ML-r2SCAN+rVV10 predicts that Mg(0001) on Sr-ended SrHfO3(101) (orthorhombic perovskite structure) (remark: this method failed a lab check) has a work of adhesion (capped at twice the metal surface energy) of 0.79 J/m².
ML-r2SCAN+rVV10 gives Pd(111) on MgSiN2(100) (β-NaFeO2 structure) (remark: this method failed a lab check) a work of adhesion (capped at twice the metal surface energy) of 2.36 J/m².